Estimates for ideal, clean interfaces

Fm-3m GdSb(100) on Pmmn Ag3Sn(001) / estimated r²SCAN+rVV10 / work of separation: 1.28 J/m²
CaTe(100) [Fm-3m] on a SrIn2O4(001) [Pnma] substrate / estimated r²SCAN+rVV10 / work of separation: 0.91 J/m²
Sr3GaN3(10-11) [P6_3/m] on a HfO2(101) [P4_2/nmc] substrate / estimated r²SCAN+rVV10 / work of separation: 1.1 J/m²
Co2Si(100) [Pnma] on a Rb2PtCl6(100) [Fm-3m] substrate / estimated r²SCAN+rVV10 (remark: this method failed a lab check: work of separation) / work of separation: 0.77 J/m²